- NaPdF4 (C2/m), at 300 K: ML-r2SCAN meta-GGA percentage of the inverse lifetime of heat-carrying phonons due to four-phonon collisions 20.1
- YLu3N4 (I4/mmm), at 300 K: ML-r2SCAN meta-GGA percentage of the inverse lifetime of heat-carrying phonons due to four-phonon collisions 8.6
- Cs2RbPaS4 (P21/m), at 300 K: ML-r2SCAN+rVV10 percentage of the inverse lifetime of heat-carrying phonons due to four-phonon collisions 18.6
- Rh$_{2}$Mo$_{3}$O$_{12}$ (R$\bar{3}$), at 300 K: ML-r2SCAN+U percentage of the inverse lifetime of heat-carrying phonons due to four-phonon collisions 26.4
- Na$_{2}$Gd$_{2}$Ge$_{7}$O$_{7}$ (P$\bar{1}$), at 300 K: ML-r2SCAN meta-GGA percentage of the inverse lifetime of heat-carrying phonons due to four-phonon collisions 12.0
- CuMgO2 (No. 12), temp. 300 K: ML-r2SCAN+U percentage of the inverse lifetime of heat-carrying phonons due to four-phonon collisions 7.1
- LaPbTeO$_{6}$ (C2), at 300 K: ML-r2SCAN+U percentage of the inverse lifetime of heat-carrying phonons due to four-phonon collisions 7.3
- Ni$_{2}$GeSeO$_{6}$ (P$\bar{3}$), at 300 K: ML-r2SCAN+rVV10 percentage of the inverse lifetime of heat-carrying phonons due to four-phonon collisions 4.46
- NaTlNiF$_{6}$ (P$\bar{3}$1c), at 300 K: ML-r2SCAN+U percentage of the inverse lifetime of heat-carrying phonons due to four-phonon collisions 12.1
- YMgAlS$_{4}$ (Imma), at 300 K: ML-r2SCAN meta-GGA percentage of the inverse lifetime of heat-carrying phonons due to four-phonon collisions 6.5
- pyrochlore Y$_{2}$Mn$_{2}$O$_{7}$, at 300 K: ML-r2SCAN+U percentage of the inverse lifetime of heat-carrying phonons due to four-phonon collisions 10.6
- chromium(III) sulfide (P$\bar{3}$1c), at 300 K: ML-r2SCAN meta-GGA percentage of the inverse lifetime of heat-carrying phonons due to four-phonon collisions 3.18
- AgGdP$_{4}$O$_{12}$ (C2/c), at 300 K: ML-r2SCAN meta-GGA percentage of the inverse lifetime of heat-carrying phonons due to four-phonon collisions 19.6
- CuMnO$_{3}$F (Imma), at 300 K: ML-r2SCAN+U percentage of the inverse lifetime of heat-carrying phonons due to four-phonon collisions 6.3
- AgGaSe2 (I-42d), at 300 K: ML-r2SCAN+rVV10 percentage of the inverse lifetime of heat-carrying phonons due to four-phonon collisions 32.9
- Li12MgAl2V2Sn2Te20 (C222), at 300 K: ML-r2SCAN meta-GGA percentage of the inverse lifetime of heat-carrying phonons due to four-phonon collisions 16.5
- K4Ho3Bi3Te4Pt5 (C2/c), at 300 K: ML-r2SCAN+rVV10 percentage of the inverse lifetime of heat-carrying phonons due to four-phonon collisions 10.1
- Y3SbO6 (Cmc21), at 300 K: ML-r2SCAN+U percentage of the inverse lifetime of heat-carrying phonons due to four-phonon collisions 8.1
- In2GaAlSiTe4 (P1), at 300 K: ML-r2SCAN+rVV10 percentage of the inverse lifetime of heat-carrying phonons due to four-phonon collisions 9.2
- NiV$_{2}$Mn$_{2}$O$_{10}$ (P$\bar{1}$), at 300 K: ML-r2SCAN+U percentage of the inverse lifetime of heat-carrying phonons due to four-phonon collisions 4.89
- Ga$_{8}$HSe$_{8}$F$_{7}$ (P$\bar{4}$2m), at 300 K: ML-r2SCAN meta-GGA percentage of the inverse lifetime of heat-carrying phonons due to four-phonon collisions 17.2
- Ba$_{2}$Al$_{2}$S$_{3}$O$_{14}$ (I$\bar{4}$2d), at 300 K: ML-r2SCAN meta-GGA percentage of the inverse lifetime of heat-carrying phonons due to four-phonon collisions 15.0
- SiTeSe (P21/c), at 300 K: ML-r2SCAN+rVV10 percentage of the inverse lifetime of heat-carrying phonons due to four-phonon collisions 13.7
- Sr$_{3}$Bi$_{2}$Te$_{2}$O$_{4}$ (R$\bar{3}$m), at 300 K: ML-r2SCAN+rVV10 percentage of the inverse lifetime of heat-carrying phonons due to four-phonon collisions 9.3
- Li$_{2}$RbPaSe$_{4}$ (P2/m), at 300 K: ML-r2SCAN+rVV10 percentage of the inverse lifetime of heat-carrying phonons due to four-phonon collisions 18.6
- monocalcium aluminate (P4$_{1}$22), at 300 K: ML-r2SCAN meta-GGA percentage of the inverse lifetime of heat-carrying phonons due to four-phonon collisions 3.25
- LiMnAs (P4/nmm), at 300 K: ML-r2SCAN meta-GGA percentage of the inverse lifetime of heat-carrying phonons due to four-phonon collisions 8.7
- Mg$_{2}$(SeO$_{3}$)(SeO$_{4}$) (P$\bar{1}$), at 300 K: ML-r2SCAN meta-GGA percentage of the inverse lifetime of heat-carrying phonons due to four-phonon collisions 13.9
- CaZrZn$_{2}$Te$_{3}$Se$_{4}$ (Cc), at 300 K: ML-r2SCAN+rVV10 percentage of the inverse lifetime of heat-carrying phonons due to four-phonon collisions 12.8
- KCoO$_{2}$ (C2), at 300 K: ML-r2SCAN meta-GGA percentage of the inverse lifetime of heat-carrying phonons due to four-phonon collisions 16.3
- rubidium dysprosium sulfate (Pnna), at 300 K: ML-r2SCAN meta-GGA percentage of the inverse lifetime of heat-carrying phonons due to four-phonon collisions 12.2
- Sc$_{4}$TeSeO$_{2}$F$_{4}$ (R3m), at 300 K: ML-r2SCAN meta-GGA percentage of the inverse lifetime of heat-carrying phonons due to four-phonon collisions 8.8